Surrogate-model predictions

estimated r2SCAN+rVV10 gives Ta$_2$GaC (0001) [P6$_3$/mmc] on top of Si (100) [Fd-3m] (remark: this method failed a lab check: work of separation) a work of separation W$_{sep}$ of 3.89 J m-2.
estimated r2SCAN+rVV10 gives Mo$_3$B$_2$ (100) [P4/mbm] on top of TaP (101) [I4$_1$md] a work of separation W$_{sep}$ of 4.06 J m-2.
estimated r2SCAN+rVV10 predicts that Cu$_3$TaSe$_4$ (100) [P-43m] on top of Cs$_2$Se$_3$ (010) [Cmc2$_1$] has a work of separation W$_{sep}$ of 0.7 J m-2.
estimated r2SCAN+rVV10 predicts that Pd$_3$Sn (110) [Pm-3m] on top of LaOF (001) [P4/nmm] (remark: this method failed a lab check: work of separation) has a work of separation W$_{sep}$ of 0.76 J m-2.